Output of a DFT surrogate (not simulated directly):

| Formula | Space group | Functional | E_vac − EF [eV] |
|---|---|---|---|
| LaZn2Mn2 (105) | I4/mmm | ML-DFT (r2SCAN) | 3.4 |